Machine-learning estimates, not calculations

When interstitial H next to interstitial N in 3C-SiC in F-43m is calculated with surrogate HSE06, the pair binding energy for neutral pair from neutral constituents (isolated defects minus complex) is 3.5 eV.
When the Niᵢ-Oᵢ associate in monoclinic zirconium oxide in P2₁/c is calculated with ML-predicted HSE06, the pair binding energy for Fermi level in the middle of the gap (isolated defects minus complex) is 0.99 eV.
We ran surrogate HSE06 on the Be_La-Nᵢ associate in hexagonal lanthanum(III) oxide and found that its pair binding energy for Be_La⁻¹ + Nᵢ⁺² -> (Be_La-Nᵢ)⁺¹ (isolated defects minus complex) is 1.5 eV.
We ran ML-estimated HSE06 on the As_Si-v_N associate in β-trisilicon tetranitride in P6₃/m and found that its pair binding energy for As_Si⁻¹ + v_N⁻¹ -> (As_Si-v_N)⁻² (isolated defects minus complex) is 1.97 eV.
When the Sc_Al-Si_Al associate in corundum (aluminium oxide) is calculated with surrogate HSE06, the pair binding energy for Sc_Al⁰ + Si_Al⁺¹ -> (Sc_Al-Si_Al)⁺¹ (isolated defects minus complex) is 0.11 eV.
We ran estimated HSE06 on the Te_N-Cuᵢ associate in wurtzite gallium(III) nitride in P6₃mc and found that its pair binding energy for Te_N⁺¹ + Cuᵢ⁺² -> (Te_N-Cuᵢ)⁺³ (isolated defects minus complex) is -0.72 eV.
When C on O's site next to N on O's site in beta-Ga2O3 in C2/m is calculated with surrogate HSE06, the pair binding energy for neutral pair from neutral constituents (isolated defects minus complex) is 1.56 eV.
When the Mg_Hf-Re_Zr associate in HfZrO₄ (hafnium zirconate) in Pc (ordered alloy) is calculated with surrogate HSE06, the pair binding energy for Mg_Hf⁻² + Re_Zr⁺² -> (Mg_Hf-Re_Zr)⁰ (isolated defects minus complex) is 0.86 eV.
We ran surrogate HSE06 on the Sn_Zn-v_O associate in InGaZnO₄ (indium gallium zinc oxide) in P2/m (ordered alloy) and found that its pair binding energy for Sn_Zn⁺² + v_O⁺² -> (Sn_Zn-v_O)⁺⁴ (isolated defects minus complex) is -1.74 eV.
When Si on O's site next to a vacancy of Ti in rutile TiO2 in P42/mnm is calculated with ML-predicted HSE06, the pair binding energy for neutral pair from neutral constituents (isolated defects minus complex) is 6.69 eV.
We ran estimated HSE06 on Ca on Ga's site next to a vacancy of Ga in zinc-blende GaAs in F-43m and found that its pair binding energy for neutral pair from neutral constituents (isolated defects minus complex) is 1.02 eV.
When the Cᵢ-Nᵢ associate in wurtzite aluminium nitride in P6₃mc is calculated with ML-predicted HSE06, the pair binding energy for Cᵢ⁰ + Nᵢ⁰ -> (Cᵢ-Nᵢ)⁰ (isolated defects minus complex) is 2.58 eV.